Read every value below as a machine-learned estimate of what the stated method would give, not as a calculation or measurement. Some random noise has been added.

The value we adopt for the ML-estimated DFT-HSE06 interstitial-to-cluster binding energy of α-germanium containing a single aluminum interstitial attached to the dopant-decorated vacancy B4V (remark: all defects neutral) is 5.47 eV.
At the ML-estimated DFT-HSE06 level, the binding energy for neutral defects (isolated defects minus complex) for Sb_Ge–Sn_Si in zinc-blende Si₀.₅Ge₀.₅ (ordered alloy) is about 0.3 eV.
According to ML-estimated DFT-HSE06, the interstitial binding energy (relative to the existing neutral cluster and a distant neutral interstitial, positive if bound) for one oxygen atom in an interstitial position trapped by the vacancy-centred Sn2V cluster in diamond-cubic germanium (Fd-3m, no. 227) equals 2.00 eV.
The table lists the ML-estimated DFT-HSE06 binding energy (positive if they attract) (between neutral defects) for a complex of a W substitutional on Ge and an Au substitutional on Ge in zincblende Si0.5Ge0.5 (an ordered alloy) as 0.9 eV.
The entry for an interstitial ruthenium atom attached to a vacancy with three As on neighbouring lattice sites in silicon-I (remark: all defects neutral) records the ML-estimated DFT-HSE06 incremental interstitial binding energy as 2.1 eV.
For the Eb (energy released on pairing) for neutral pair from neutral constituents for the La_{Ge}–H_{i} center in zincblende SiGe (No. 216, ordered alloy structure), the ML-estimated DFT-HSE06 value is 2.7 eV.
The entry for a pair made of a substitutional Al impurity at the Ge site and a substitutional W impurity at the Si site in zinc-blende SiGe (ordered alloy) records the ML-estimated DFT-HSE06 association energy for neutral pair from neutral constituents (positive means attraction) as -0.26 eV.
The entry for interstitial sulfur bound to a monovacancy with one Ge substituted in its first shell in elemental silicon-I records the ML-estimated DFT-HSE06 sequential binding energy (energy with which the preformed neutral cluster holds one further neutral interstitial) as 5.2 eV.
The ML-estimated DFT-HSE06 prediction for the total cluster binding energy of the vacancy-dopant cluster SiIn2V in α-Ge (remark: all defects neutral) is 2.0 eV.
